Estimated by a model fitted to DFT

compound & space group & case & theory & migration barrier [eV] \\
\hline
polar orthorhombic HfO$_2$ & Pca2$_1$, #29 & N hopping between interstitial positions, q = -3 & ML-predicted DFT-r2SCAN & 1.3 \\